Crystal, Symmetry, System, Functional, Remark, Ionisation energy [eV]
(110)-oriented La3Nd2Sb3S12 surface, "Fmmm, orthorhombic", from the bulk band edges, ML-r2SCAN+rVV10, 4f levels left out, 5.23